Output of a DFT surrogate for materials that may not exist (not first-principles results):

ML-r2SCAN+D4 predicts that trigonal neodymium oxysulfide (Nd$_2$O$_2$S) (P-3m1, No. 164) has a formation energy of -3.42 eV per atom.
ML-DFT-HSE06 gives tetragonal Zr(TeO$_3$)$_2$ (P4$_3$22, No. 95) a formation energy of -1.84 eV per atom.